Estimates, from a fitted model

ML-estimated band gap [electron volts]
Sn2SbS1.33Se0.67I3 = 1.56
KGdZnSe₃ = 2.81
FeSiV3O11 = 2.11
Cs₀.₉₆Rb₀.₀₄MnBr₃ = 4.30
Cs2LiBiCl6 = 3.47
AgCdAsO₃ = 2.66
In₀.₁Ga₀.₉P = 2.24
HgCl₀.₇₅Br₀.₂₅ = 3.10
CoI₃ = 1.85
In₀.₉₂Ga₀.₀₈N = 1.08
NaSmTe₁.₈S₀.₂ = 1.91
TeMoO₄ = 2.73
Rb₂Hg₃Te₄ = 1.59
In₂HgO₄ = 2.37
Tl2Ge0.02Se0.98S3 = 1.69
Gd₂Be₃Sn₃As₈ = 0.62
Pb₀.₇₁Ge₀.₂₉Se (No. 225) = 0.24
Sr₃MoO₆ = 2.84
PrW6O12 (I4/m) = 0.51
Ag₂CuCoF₇ = 2.56
Ru₀.₉₈Ir₀.₀₂S₁.₉₅ = 1.38
Bi₃P₆OsAu₃S₂₀ = 1.45
LiTaCu2S4 (P-42m) = 2.83
Ag₂In₂SiS₆ = 2.41